# Output of a DFT surrogate for materials that may not exist (not calculations)

## Ga0.1875Al0.8125P/Ga0.3125In0.6875P heterojunction (substrate: GaAs(110))
ML-HSE06 + SOC results
remark: this method failed a lab check
VBO (Al0.8125Ga0.1875P relative to In0.6875Ga0.3125P): -0.43 eV

## MgIrRhS4 [I-42d], temperature: 300 K
ML-r2SCAN+rVV10 results
κL (isotopically pure): 20.3 W m-1 K-1

## La4As2O9 [Pbam], (010) surface
ML-DFT-r2SCAN results
ionization potential (IP): 5.06 eV

## Nb3Cu [Cmcm]
ML-DFT-r2SCAN results
bulk modulus B0: 174 GPa

## Sr4PdBi8 [Pmm2]
ML-r2SCAN+rVV10 results
estimated band gap: 0.00 eV

## Sn0.61Hf0.28Ge0.11Ox glass
ML-DFT-r2SCAN results
remark: a learned potential made the glass
static dielectric constant: 14.9

## BeHg2ZnTe4 [I-42m]
ML-r2SCAN+rVV10 results
shear modulus μ: 20.2 GPa

## BaAu3GaS4 [P1]
ML-DFT-r2SCAN results
remark: without LO-TO splitting
ω_max(Γ): 373 cm-1